Surrogate-model predictions

crystal  method  remark  result
Pnma SrIn2O4(001) on Pnma SrY2O4(001)  surrogate r²SCAN+rVV10  -  interface separation energy 2.51 J m-2
anti-ThCr2Si2-type La2BiO2 (101) deposited on hexagonal zinc oxide (11-20)  surrogate r²SCAN+rVV10  this method failed a lab check: work of separation  interface separation energy 1.32 J m-2
orthorhombic copper germanide (100) deposited on 3C-Ag (100)  surrogate r²SCAN+rVV10  -  interface separation energy 2.16 J m-2
Pm-3m YAg(110) on C2/m BaBiO3(111)  surrogate r²SCAN+rVV10  this method failed a lab check: work of separation  interface separation energy 3.88 J m-2
tetragonal iron platinum (001) deposited on D8m pentatungsten trisilicide (100)  surrogate r²SCAN+rVV10  -  interface separation energy 3.81 J m-2
tetragonal Ta3B2 (110) deposited on hexagonal YCu5 (11-21)  surrogate r²SCAN+rVV10  -  interface separation energy 3.77 J m-2
P63mc AlN(11-20) on C2/c GdNbO4(010)  surrogate r²SCAN+rVV10  -  interface separation energy 2.57 J m-2
cubic barium zirconate (100) deposited on tetragonal strontium disulfide (001)  surrogate r²SCAN+rVV10  -  interface separation energy 0.61 J m-2
β-gallia-type alumina (100)/gallium (010) interface  surrogate r²SCAN+rVV10  this method failed a lab check: a work of adhesion's change between two substrates  work of interfacial separation per unit area 0.33 J m-2
sodium fluoride (110)/cobalt (0001) interface  surrogate r²SCAN+rVV10  this method failed a lab check: a work of adhesion's change between two substrates  work of interfacial separation per unit area 0.54 J m-2
hexagonal ruthenium (10-10) deposited on tetragonal Ca4As2O (101)  surrogate r²SCAN+rVV10  this method failed a lab check: work of separation  interface separation energy 2.44 J m-2
P-62m TaN(11-20) on Im-3m Nb(100)  surrogate r²SCAN+rVV10  -  interface separation energy 3.91 J m-2
bct indium (110) deposited on tetragonal copper indium sulfide (110)  surrogate r²SCAN+rVV10  this method failed a lab check: work of separation  interface separation energy 0.8 J m-2
trigonal neodymium oxysulfide (0001) deposited on orthorhombic Ba2ZnAs2 (110)  surrogate r²SCAN+rVV10  -  interface separation energy 0.44 J m-2
titanium disilicide (001) (Fddd) deposited on cubic indium phosphide (111)B  surrogate r²SCAN+rVV10  this method failed a lab check: work of separation  interface separation energy 1.98 J m-2
cubic cobalt disilicide (111) deposited on rhombohedral antimony (0001)  surrogate r²SCAN+rVV10  -  interface separation energy 0.82 J m-2
N-terminated Ti3AlN (001)/osmium (0001) interface  surrogate r²SCAN+rVV10  this method has passed no lab check, and failed one on pairs that react  work of interfacial separation per unit area 4.49 J m-2
body-centered cubic tantalum (100) deposited on inverse perovskite potassium auride oxide (100)  surrogate r²SCAN+rVV10  this method failed a lab check: work of separation  interface separation energy 1.03 J m-2
hexagonal molybdenum mononitride (11-20) deposited on cubic TaIr3 (111)  surrogate r²SCAN+rVV10  -  interface separation energy 4.47 J m-2
hexagonal tungsten carbide (10-10) deposited on titanium disilicide (111) (Fddd)  surrogate r²SCAN+rVV10  -  interface separation energy 2.99 J m-2
cubic ScPt3 (100) deposited on cubic calcium sulfide (100)  surrogate r²SCAN+rVV10  this method failed a lab check: work of separation  interface separation energy 1.64 J m-2
hexagonal cobalt (0001) deposited on tetragonal diplatinum silicide (112)  surrogate r²SCAN+rVV10  -  interface separation energy 3.82 J m-2
tetragonal InGaP2 (112) [zincblende (110)] deposited on hexagonal yttrium fluorosulfide (10-10)  surrogate r²SCAN+rVV10  -  interface separation energy 0.71 J m-2
orthorhombic CsS (011) deposited on chalcopyrite-type zinc tin antimonide (101)  surrogate r²SCAN+rVV10  -  interface separation energy 0.41 J m-2